Estimates, from a fitted model

For each compound: ML-estimated hardness [GPa]; ML-estimated compression modulus [gigapascals]; ML-estimated formation enthalpy [eV/atom]
GaNbFeHfZr: 9 140 -0.40
SiMn<sub>5</sub>Ga<sub>2</sub>: 6.9 110 -0.27
RhRuGaTe: 4.9 110 -0.39
Ag4IrO4: 2.3 90 -0.43
LiNdSrS<sub>3</sub>: 2.7 52 -2.19
Co<sub>1.8</sub>Mn<sub>0.2</sub>FeGe: 6.1 200 -0.22
P<sub>4</sub>Se<sub>3</sub> (tetraphosphorus triselenide): 1.0 10 -0.10
InTe<sub>6</sub>Pd<sub>3</sub>: 2.5 61 -0.37
MgB<sub>1.98</sub>C<sub>0.02</sub>: 17 150 -0.23
Sn<sub>2</sub>TaCu: 3.3 110 -0.10
Ru7Ge: 6.9 290 -0.04
Rh<sub>0.8</sub>Li<sub>0.2</sub>Pb<sub>2</sub>: 2.1 71 -0.16
FeOsS: 6.4 170 -0.22
Ti<sub>5</sub>Ga<sub>1.01</sub>Ge<sub>1.99</sub>: 10 130 -0.63
Ta<sub>0.75</sub>Zr<sub>0.25</sub>C (Fm-3m): 21 310 -0.85
Co<sub>3</sub>Sc: 3.8 140 -0.27